A fitted model's guesses

Within ML-r²SCAN+rVV10, a neutral Na vacancy in NaMgIrH4 (space group C2/c) (Na-rich) is found to have a formation enthalpy of 1.94 eV.
Neutral V_Te in K₂Bi₈Te₁₃ (space group C2/m) (Te-rich) was studied in ML-r²SCAN+rVV10, where its formation enthalpy equals 1.61 eV.
Neutral V_Zn in Cu₃Zn (space group Cmce) (Zn-rich) was studied in ML-DFT (r2SCAN), where its formation enthalpy equals 1.40 eV.
Within ML-DFT (r2SCAN), a neutral O vacancy in KBa2IrO6 (space group Fm-3m) (O-rich) is found to have a formation enthalpy of 0.68 eV.
Within ML-DFT (r2SCAN), neutral V_Au in AuO (space group Pbcn) (Au-rich) is found to have a formation enthalpy of 1.15 eV.
Neutral V_Ta in SnTa₃S₆ (space group P6₃22) (Ta-rich) was studied in ML-DFT (r2SCAN), where its formation enthalpy equals 4.73 eV.
Within ML-DFT (r2SCAN), neutral V_Sb in La₂CoSb₃ (space group Ibca) (Sb-rich) is found to have a formation enthalpy of 1.58 eV.
Neutral V_N in LaZr₄N₆ (space group C2/m) (N-rich) was studied in ML-DFT (r2SCAN), where its formation enthalpy equals 3.51 eV.
A neutral O vacancy in FeSb3(PO4)6 (space group R3) (O-rich) was studied in ML-r²SCAN+U, where its formation enthalpy equals 3.69 eV.
A neutral O vacancy in Li2NiAlO4 (space group P2/m) (O-rich) was studied in ML-DFT (r2SCAN), where its formation enthalpy equals 2.53 eV.
A neutral In vacancy in ZrRh2In2 (space group P-3m1) (In-rich) was studied in ML-DFT (r2SCAN), where its formation enthalpy equals 2.19 eV.
Within ML-DFT (r2SCAN), neutral V_Al in Y₄ScAl₂ (space group R-3m) (Al-rich) is found to have a formation enthalpy of 2.43 eV.